Estimates for ideal, clean interfaces

## Fm-3m Rh(110) on Pm-3m NbIr3(111)
estimated r2SCAN+rVV10 results
work per unit area to separate the interface into two free surfaces: 4.77 J/m²

## Pm-3m Cu<sub>3</sub>Au(100) covered by P4<sub>2</sub>/mnm CoGa<sub>3</sub>(001)
estimated r2SCAN+rVV10 results
work per unit area to separate the interface into two free surfaces: 3.28 J/m²